Estimated by a model fitted to DFT

formula & theory & remark & work of separation [J/m²] \\
\hline
L21 Co2FeAl (100) deposited on rhombohedral aluminum carbide (0001) & ML-predicted r2SCAN+rVV10 & this method failed a lab check: work of separation & 2.78 \\
MAX-phase Ti2AlN (0001) deposited on trigonal praseodymium(III) oxide (01-11) & ML-predicted r2SCAN+rVV10 & this method failed a lab check: work of separation & 2.02 \\
fcc silver (110) deposited on orthorhombic CaAg (111) & ML-predicted r2SCAN+rVV10 & - & 1.72 \\
cubic scandium monosulfide (100) deposited on orthorhombic LaRh (010) & ML-predicted r2SCAN+rVV10 & - & 0.83 \\